Crystal, Space group, System, Theory, Remark, Result
LiCo2S4, Fd-3m, -, ML-r2SCAN meta-GGA, -, shear modulus 29.5 GPa
Dy₂TeS₂, Immm, tellurium-on-sulfur antisite (Te_S), ML-DD-RSH-CAM, further charges may be stable; 4f levels left out, transition level above valence band (0/-1) 2.90 eV
Ba₂SrP₄Pb, R3̄, -, ML-r2SCAN meta-GGA, -, bulk modulus 41.1 GPa
BiGaO₃/Pb₀.₅Ba₀.₅HfO₃ (substrate: LaScO₃(001)), -, -, an ML model of a dielectric-dependent hybrid + spin-orbit coupling, this method failed a lab check, hole barrier from the first layer into the second 0.29 eV
Cs₃InSb₃As, P2₁/c, "Inᵢ diffusion, ion charge: 3, path: the easiest", ML-HSE06 on a learned potential's paths, -, migration barrier 0.45 eV
barium copper silicide BaCuSi, Pnma, -, ML-r2SCAN meta-GGA, -, plasma frequency 2.53 eV
β-Al0.25In0.5Ga1.25O3/β-Al1.25Ga0.75O3 on β-Al0.75Ga1.25O3(010), -, -, an ML model of a dielectric-dependent hybrid + spin-orbit coupling, this method failed a lab check, electron barrier from the first layer into the second 1.74 eV
melt-quenched amorphous Si₂₀.₂Sc₁₅.₉Al₂.₇O₄₆.₄N₁₄.₇, -, -, ML-r2SCAN meta-GGA, a learned potential made the glass, formation energy -2.74 eV/atom
Cd(H₂AsO₂)₂, C2/c, -, ML-r2SCAN meta-GGA, -, electronic permittivity 3.03
LiSrNi intermetallic, Pnma, -, ML-r2SCAN meta-GGA, -, energy of formation 0.08 eV per atom
Mn₆Sn₆Ir₃Pd₈Pt, Immm, -, ML-r2SCAN meta-GGA, -, plasma frequency 3.93 eV
potassium cobalt vanadium oxide KCoV₂O₇, Amm2, at 300 K, ML-r2SCAN+U, -, isotopically pure lattice thermal conductivity 2.03 W/(m K)